Machine-learning estimates for materials that may not exist (not first-principles results)

## P-62m Yb3Si5(10-10) on C2/m Ga4GeO8(001), fit 2
ML-r2SCAN+rVV10 results
remark: this method failed a lab check
work of separation per unit area: 2.13 J m⁻²